A fitted model's guesses for possibly hypothetical materials:

Formula & Space group & Theory & Result \\
\hline
CoS$_{5}$Y$_{7}$ & Cmc2$_{1}$, No. 36 & ML-DFT-r2SCAN & formation energy -1.76 eV atom⁻¹ \\
InLuNiO$_{4}$ & P4$_{1}$22, No. 91 & ML-DFT-HSE06 & optical permittivity ε$_{opt}$ 3.91 \\